Values estimated by a neural network for materials that may not exist.

We ran an ML model of a dielectric-dependent hybrid+SOC on the interface of β-Al1.25In0.25Ga0.5O3 with β-AlInxGa1−xO3 (x = 0.5), strained to β-Al1.5In0.5O3 (−201) (remark: this method failed a lab check) and found that its hole barrier from the first layer into the second is -0.38 eV.

We ran an ML model of a dielectric-dependent hybrid+SOC on the interface of barium titanate with lead zirconate, strained to K0.5Na0.5SbO3 (001) (remark: this method failed a lab check) and found that its hole barrier from the first layer into the second is -0.64 eV.